trivanadium silicide (V₃Si) (Pm3̄n), Va(V) migration, path: the easiest | ML-r2SCAN on a learned potential's paths | migration barrier 0.53 eV
CsCaV3O9 (P-6c2), Cs migration by the interstitial mechanism, charge: 1, path: the easiest | ML-HSE06 on a learned potential's paths | migration barrier 0.59 eV
Ba₂Ta₂O₇ (Cmc2₁), v(Ba) migration, ion charge: 2, path: the easiest | ML-r2SCAN on a learned potential's paths | migration barrier 2.00 eV
HgZnSe₂ (P4₁22), diffusion of interstitial Hg, ion charge: 3, path: the easiest | ML-r2SCAN on a learned potential's paths | migration barrier 0.29 eV
C₁₀H₂₀O₂ (P2₁), v(H) migration, ion charge: 3, path: the easiest | ML-r2SCAN on a learned potential's paths | migration barrier 0.46 eV
InGaSeS2 (Cmc21), S migration by the interstitial mechanism, path: the easiest | ML-r2SCAN+rVV10 on a learned potential's paths | migration barrier 0.63 eV
BGaP₂ (P4̄m2), diffusion of interstitial B, ion charge: 3, path: the easiest | ML-HSE06 on a learned potential's paths | migration barrier 1.04 eV
Y₂OTe₂ (P4/nmm), v(O) migration, ion charge: -2, path: the easiest | ML-r2SCAN+rVV10 on a learned potential's paths | migration barrier 1.32 eV
Y₈Sc₇CrO₂₄ (P1̄), v(Cr) migration, ion charge: 2, path: the easiest | ML-r2SCAN on a learned potential's paths | migration barrier 3.71 eV
niobium disilicide (NbSi₂) (P6₂22), v(Si) migration, path: the easiest | ML-HSE06 on a learned potential's paths | migration barrier 0.45 eV
BeS (P3221), Be migration by the vacancy mechanism, charge: 2, path: the easiest | ML-r2SCAN+rVV10 on a learned potential's paths | migration barrier 1.06 eV
lutetium tantalate (LuTaO₄) (P2/c), v(O) migration, ion charge: -2, path: the easiest | ML-r2SCAN on a learned potential's paths | migration barrier 0.94 eV
LuGa(BO₃)₂ (Cc), v(Ga) migration, ion charge: 2, path: the easiest | ML-r2SCAN on a learned potential's paths | migration barrier 1.97 eV
Tb₃TaB₇ (Cmcm), v(B) migration, path: the easiest | ML-r2SCAN on a learned potential's paths | migration barrier 2.81 eV
SmIrIn2 (Cmcm), Sm migration by the vacancy mechanism, path: the easiest | ML-r2SCAN on a learned potential's paths | migration barrier 2.08 eV
W₃OsC₄ (P6̄m2), v(C) migration, path: the easiest | ML-r2SCAN on a learned potential's paths | migration barrier 3.60 eV
BaCa3Zr4O12 (P4/mmm), O migration by the vacancy mechanism, charge: -2, path: the easiest | ML-r2SCAN on a learned potential's paths | migration barrier 0.64 eV
Cu7Ag (Fm-3m), Cu migration by the vacancy mechanism, path: the easiest | ML-r2SCAN on a learned potential's paths | migration barrier 0.68 eV
Sr₁₆Si₁₇O₃₄ (F4̄3m), diffusion of interstitial Sr, path: the easiest | ML-r2SCAN on a learned potential's paths | migration barrier 1.84 eV
K3Ca2BiO6 (C2/m), O migration by the vacancy mechanism, charge: -2, path: the easiest | ML-HSE06 on a learned potential's paths | migration barrier 1.07 eV
SrTeO3 (C2/m), Sr migration by the vacancy mechanism, charge: 2, path: the easiest | ML-r2SCAN+U on a learned potential's paths | migration barrier 1.11 eV
ZnIn₂SiN₄ (I4̄2m), v(N) migration, ion charge: -3, path: the easiest | ML-r2SCAN on a learned potential's paths | migration barrier 1.78 eV
BaCd₇Te₈ (F4̄3m), v(Cd) migration, ion charge: 2, path: the easiest | ML-r2SCAN+rVV10 on a learned potential's paths | migration barrier 0.81 eV
Sc₂AuGa₃ (P3m1), v(Au) migration, path: the easiest | ML-r2SCAN on a learned potential's paths | migration barrier 2.13 eV